# A fitted model's guesses

tetragonal Ca2Au3ZnY4 in P-4m2, tetragonal by ML-r2SCAN meta-GGA → colour parameter L* 77.9
orthorhombic ScWC2 in Pnma, orthorhombic by ML-r2SCAN meta-GGA → colour parameter L* 74.5
La12Ni5In in Immm by ML-r2SCAN meta-GGA → colour parameter L* 80.6
tetragonal LaGaSi in I41md, tetragonal by ML-r2SCAN meta-GGA → colour parameter L* 73.4